Q: What does ML-r2SCAN+rVV10 give for MnPS [Pbcn]?
A: The predicted band gap is 0.09 eV.

Task: estimate the ML-r²SCAN result for ZrHo3 [P21/m] (remark: 4f levels left out).
Answer: predicted band gap 0.00 eV

Task: estimate the ML-r2SCAN+U+rVV10 result for Ir4NiO8 [P2/m].
Answer: predicted band gap 0.00 eV

Q: What does ML-r²SCAN give for Cu2PdSe4 [Imma]?
A: The predicted band gap is 0.00 eV.

Q: What does ML-r²SCAN give for Ga2Sc5 [Ibam]?
A: The predicted band gap is 0.00 eV.

Q: What does ML-r2SCAN+rVV10 give for C12H22I2MgN10O6 [P-1]?
A: The predicted band gap is 3.06 eV.

Q: What does ML-r2SCAN+rVV10 give for SrTlPSe4 [P21/m]?
A: The predicted band gap is 1.55 eV.

Task: estimate the ML-r²SCAN result for Fe7Al5Th2Ba [I41/amd].
Answer: predicted band gap 0.00 eV

Q: What does ML-PBEsol give for TaRu2O6 [P42/mnm]?
A: The predicted band gap is 0.00 eV.

Task: estimate the ML-r²SCAN result for PaOsSn2 [C2/m].
Answer: predicted band gap 0.00 eV

Q: What does ML-r²SCAN give for Li5PuO6 [C2/m]?
A: The predicted band gap is 1.96 eV.

Task: estimate the ML-r²SCAN result for RhTaB [P21/m].
Answer: predicted band gap 0.00 eV

Task: estimate the ML-r²SCAN result for Ba2Er4PoPd4O14 [Pccm] (remark: 4f levels left out).
Answer: predicted band gap 0.87 eV

Q: What does ML-r²SCAN give for CuBiPdPt4O10 [P321]?
A: The predicted band gap is 0.00 eV.

Task: estimate the ML-r²SCAN result for CaPt4Al6 [P-6m2].
Answer: predicted band gap 0.00 eV

Q: What does ML-r²SCAN give for AuRuCoGe [F-43m]?
A: The predicted band gap is 0.00 eV.

Task: estimate the ML-r²SCAN result for MgY2Ge2 [P4/mbm].
Answer: predicted band gap 0.00 eV

Q: What does ML-LDA give for HoTa2C [P4/nmm] (remark: 4f levels left out)?
A: The predicted band gap is 0.00 eV.

Q: What does ML-r²SCAN give for ordered YAuGe0.5Si0.5 [P-6m2]?
A: The predicted band gap is 0.00 eV.

Q: What does ML-r²SCAN give for Y2RuAl3 [I-43m]?
A: The predicted band gap is 0.00 eV.

Q: What does ML-r²SCAN give for Ge7F16 [Cc]?
A: The predicted band gap is 4.82 eV.

Q: What does ML-r²SCAN give for Al9Ge2CN3 [Ibca]?
A: The predicted band gap is 0.00 eV.

Q: What does ML-r²SCAN give for Mg23Ni6 [Fm-3m]?
A: The predicted band gap is 0.00 eV.

Q: What does ML-r²SCAN give for Pd8Ga8YSr [I4/mmm]?
A: The predicted band gap is 0.00 eV.

Q: What does ML-r2SCAN+rVV10 give for BiMg2Se3F [P1]?
A: The predicted band gap is 1.34 eV.

Task: estimate the ML-r²SCAN result for FeAlTiLa5Ge [Pnma].
Answer: predicted band gap 0.00 eV

Q: What does ML-r²SCAN give for ScLi2Ge2 [I4/mmm]?
A: The predicted band gap is 0.00 eV.

Task: estimate the ML-r²SCAN result for Al3Ir2Nb [Pmc21].
Answer: predicted band gap 0.00 eV

Q: What does ML-r²SCAN give for ordered Cs0.25Rb0.75InH2 [P-1]?
A: The predicted band gap is 1.60 eV.

Q: What does ML-r2SCAN+rVV10 give for CaLu18Al6B2C9 [P4/mmm]?
A: The predicted band gap is 0.00 eV.

Task: estimate the ML-r2SCAN+U result for CsPbTcI6 [P312].
Answer: predicted band gap 1.42 eV

Task: estimate the ML-r²SCAN result for AlVNiGeRu4 [C2/m].
Answer: predicted band gap 0.00 eV